Estimates from a network trained on simulations (not simulated directly).

Nb$_{2}$RuTe$_{4}$ in C2/m by ML-DFT (r2SCAN) -> unscreened plasma frequency 2.11 eV
C$_{2}$NiAgCu$_{2}$Al$_{2}$ in P$\bar{4}$m2 by ML-DFT (r2SCAN) -> unscreened plasma frequency 4.69 eV
Ga$_{4}$Ir$_{4}$V in C2/m by ML-DFT (r2SCAN) -> unscreened plasma frequency 3.37 eV
Hf2RhAu6 in C2/m by ML-DFT (r2SCAN) -> unscreened plasma frequency 3.64 eV